ML-HSE06 gives orthorhombic ZrGe$_{7}$O$_{16}$ [Immm, no. 71] (remark: without LO-TO splitting) a highest phonon wavenumber at q = 0 (without LO–TO splitting) of 870 cm⁻¹.

ML-r2SCAN gives Li3PSe4 [Pmn21] (remark: without LO-TO splitting) a highest phonon wavenumber at q = 0 (without LO–TO splitting) of 464 cm⁻¹.

ML-r2SCAN gives Nb7Zn6Mn8 [P6/m] (remark: without LO-TO splitting) a highest phonon wavenumber at q = 0 (without LO–TO splitting) of 303 cm⁻¹.

ML-r2SCAN+rVV10 predicts that rhombohedral Tl$_{3}$TaSe$_{3}$S [R3m, no. 160] (remark: without LO-TO splitting) has a highest phonon wavenumber at q = 0 (without LO–TO splitting) of 387 cm⁻¹.

ML-r2SCAN predicts that BaAuSb2 [Cmcm] (remark: without LO-TO splitting) has a highest phonon wavenumber at q = 0 (without LO–TO splitting) of 155 cm⁻¹.

ML-r2SCAN gives ZnBSeS [R3m] (remark: without LO-TO splitting) a highest phonon wavenumber at q = 0 (without LO–TO splitting) of 730 cm⁻¹.

ML-r2SCAN+U gives trigonal GaMnTaO$_{6}$ [P3, no. 143] (remark: without LO-TO splitting) a highest phonon wavenumber at q = 0 (without LO–TO splitting) of 816 cm⁻¹.

ML-r2SCAN+U predicts that monoclinic CaYRuO$_{7}$ [Cc, no. 9] (remark: without LO-TO splitting) has a highest phonon wavenumber at q = 0 (without LO–TO splitting) of 873 cm⁻¹.

ML-r2SCAN+rVV10 predicts that rhombohedral Bi$_{2}$SO$_{3}$ [R$\bar{3}$m, no. 166] (remark: without LO-TO splitting) has a highest phonon wavenumber at q = 0 (without LO–TO splitting) of 737 cm⁻¹.

ML-r2SCAN gives rhombohedral BaCa(SeO$_{4}$)$_{2}$ [R$\bar{3}$, no. 148] (remark: without LO-TO splitting) a highest phonon wavenumber at q = 0 (without LO–TO splitting) of 899 cm⁻¹.

ML-r2SCAN+U predicts that monoclinic Ba$_{2}$LaTaO$_{6}$ [P2$_{1}$/c, no. 14] (remark: without LO-TO splitting) has a highest phonon wavenumber at q = 0 (without LO–TO splitting) of 783 cm⁻¹.

ML-r2SCANh predicts that tetragonal GdAgTe$_{2}$ [P$\bar{4}$2$_{1}$m, no. 113] (remark: without LO-TO splitting) has a highest phonon wavenumber at q = 0 (without LO–TO splitting) of 151 cm⁻¹.

ML-r2SCAN predicts that Ra6Zn4Bi2Pt2O19 [P2/c] (remark: without LO-TO splitting) has a highest phonon wavenumber at q = 0 (without LO–TO splitting) of 670 cm⁻¹.

ML-r2SCAN gives Ba2InSbO6 [Fm-3m] (remark: without LO-TO splitting) a highest phonon wavenumber at q = 0 (without LO–TO splitting) of 758 cm⁻¹.

ML-r2SCAN+rVV10 gives monoclinic Ge$_{2}$P$_{2}$Se$_{6}$ [Pc, no. 7] (remark: without LO-TO splitting) a highest phonon wavenumber at q = 0 (without LO–TO splitting) of 483 cm⁻¹.

ML-r2SCAN+U predicts that cubic AlF$_{3}$ (aluminum fluoride) [Im$\bar{3}$, no. 204] (remark: without LO-TO splitting) has a highest phonon wavenumber at q = 0 (without LO–TO splitting) of 671 cm⁻¹.

ML-r2SCAN+rVV10 gives TbAg(C2O4)(SO4)·H2O [C2/m] (remark: without LO-TO splitting) a highest phonon wavenumber at q = 0 (without LO–TO splitting) of 3626 cm⁻¹.

ML-r2SCAN+U predicts that tetragonal Ag$_{2}$NiRhO$_{6}$ [I4/m, no. 87] (remark: without LO-TO splitting) has a highest phonon wavenumber at q = 0 (without LO–TO splitting) of 635 cm⁻¹.

ML-r2SCAN gives rhombohedral NaZn$_{2}$(BO$_{3}$)Br$_{2}$ [R32, no. 155] (remark: without LO-TO splitting) a highest phonon wavenumber at q = 0 (without LO–TO splitting) of 1275 cm⁻¹.

ML-r2SCAN gives hexagonal CuScO$_{2}$ (copper scandium oxide) [P6$_{3}$/mmc, no. 194] (remark: without LO-TO splitting) a highest phonon wavenumber at q = 0 (without LO–TO splitting) of 741 cm⁻¹.

ML-r2SCAN predicts that triclinic CTaO$_{4}$ [P$\bar{1}$, no. 2] (remark: without LO-TO splitting) has a highest phonon wavenumber at q = 0 (without LO–TO splitting) of 1540 cm⁻¹.

ML-r2SCAN gives orthorhombic Pr$_{7}$AlNb$_{8}$O$_{32}$ [P2$_{1}$2$_{1}$2, no. 18] (remark: without LO-TO splitting) a highest phonon wavenumber at q = 0 (without LO–TO splitting) of 878 cm⁻¹.

ML-r2SCAN gives tetragonal Ca$_{3}$Cu$_{3}$AgAu [P4/mmm, no. 123] (remark: without LO-TO splitting) a highest phonon wavenumber at q = 0 (without LO–TO splitting) of 214 cm⁻¹.

ML-r2SCAN predicts that KRbZrSi3O9 [P23] (remark: without LO-TO splitting) has a highest phonon wavenumber at q = 0 (without LO–TO splitting) of 1124 cm⁻¹.

ML-r2SCAN gives hexagonal CuLiGa$_{2}$Se$_{4}$ [P$\bar{6}$m2, no. 187] (remark: without LO-TO splitting) a highest phonon wavenumber at q = 0 (without LO–TO splitting) of 361 cm⁻¹.

ML-r2SCAN gives tetragonal Al$_{2}$SnS$_{4}$ [I422, no. 97] (remark: without LO-TO splitting) a highest phonon wavenumber at q = 0 (without LO–TO splitting) of 474 cm⁻¹.

ML-r2SCAN gives monoclinic SrLaGe$_{2}$P$_{2}$ [Cc, no. 9] (remark: without LO-TO splitting) a highest phonon wavenumber at q = 0 (without LO–TO splitting) of 355 cm⁻¹.

ML-r2SCAN gives orthorhombic Rb$_{2}$IrO$_{4}$ [Pnma, no. 62] (remark: without LO-TO splitting) a highest phonon wavenumber at q = 0 (without LO–TO splitting) of 855 cm⁻¹.

ML-r2SCAN+rVV10 predicts that monoclinic CoCaTiS$_{3}$ [P2$_{1}$/m, no. 11] (remark: without LO-TO splitting) has a highest phonon wavenumber at q = 0 (without LO–TO splitting) of 385 cm⁻¹.

ML-r2SCAN predicts that cubic MnIn$_{12}$ [Im$\bar{3}$, no. 204] (remark: without LO-TO splitting) has a highest phonon wavenumber at q = 0 (without LO–TO splitting) of 165 cm⁻¹.

ML-r2SCAN predicts that K3IrF6 [P21/c] (remark: without LO-TO splitting) has a highest phonon wavenumber at q = 0 (without LO–TO splitting) of 532 cm⁻¹.

ML-r2SCAN predicts that rhombohedral TiBiF$_{6}$ [R$\bar{3}$, no. 148] (remark: without LO-TO splitting) has a highest phonon wavenumber at q = 0 (without LO–TO splitting) of 564 cm⁻¹.